# Predictions of a model fitted to DFT (not first-principles results)

With ML-r²SCAN+rVV10 shifted to the HSE06 gap, we obtain for NaHgAsBr6 in P312 an onset of direct absorption at 1 per μm of 2.94 eV.
Calculations on Cs3LiTi2O6 in C2/m with ML-r²SCAN shifted to the HSE06 gap yield an onset of direct absorption at 1 per μm of 5.41 eV.
With ML-r²SCAN+rVV10 shifted to the HSE06 gap, we obtain for K3InCl6 in P21/c an onset of direct absorption at 1 per μm of 5.44 eV.
Calculations on barium pentafluoroaluminate in Immm, No. 71 with ML-r²SCAN shifted to the HSE06 gap yield an onset of direct absorption at 1 per μm of 9.73 eV.
Calculations on BiCuO$_5$P in P-1, No. 2 with ML-r²SCAN shifted to the HSE06 gap yield an onset of direct absorption at 1 per μm of 4.02 eV.
With ML-r²SCAN shifted to the HSE06 gap + SOC, we obtain for GaHg$_2$LiTe$_4$ in I-42m, No. 121 an onset of direct absorption at 1 per μm of 0.88 eV.
Calculations on ZrLi$_2$Br$_6$ in R-3, No. 148 with ML-r²SCAN+rVV10 shifted to the HSE06 gap yield an onset of direct absorption at 1 per μm of 3.94 eV.
Calculations on CeAuLiS$_3$ in Cmcm, No. 63 with ML-r²SCAN shifted to the HSE06 gap yield an onset of direct absorption at 1 per μm of 1.88 eV.
Calculations on Al$_4$SrRaO$_8$ in Imm2, No. 44 with ML-r²SCAN shifted to the HSE06 gap yield an onset of direct absorption at 1 per μm of 6.55 eV.
With ML-r²SCAN shifted to the HSE06 gap, we obtain for Ga$_6$B$_5$S$_{15}$F$_3$ in P6$_3$/m, No. 176 an onset of direct absorption at 1 per μm of 3.94 eV.
Calculations on ScCa$_3$P$_3$ in Pnma, No. 62 with ML-r²SCAN+rVV10 shifted to the HSE06 gap yield an onset of direct absorption at 1 per μm of 2.14 eV.
Calculations on SnAlCuSe$_4$ in I-4, No. 82 with ML-r²SCAN shifted to the HSE06 gap yield an onset of direct absorption at 1 per μm of 1.66 eV.
Calculations on Ga$_4$TlI$_4$Cl$_7$ in P2$_1$/m, No. 11 with ML-r²SCAN shifted to the HSE06 gap + SOC yield an onset of direct absorption at 1 per μm of 3.73 eV.
Calculations on Sr$_2$PdO$_8$H$_8$ in P2$_1$/c, No. 14 with ML-r²SCAN shifted to the HSE06 gap yield an onset of direct absorption at 1 per μm of 4.20 eV.
With ML-r²SCAN shifted to the HSE06 gap, we obtain for HfSeS in P2$_1$/m, No. 11 an onset of direct absorption at 1 per μm of 2.15 eV.
Calculations on Ca3Pb2O7 in Cmmm with ML-r²SCAN shifted to the HSE06 gap yield an onset of direct absorption at 1 per μm of 2.80 eV.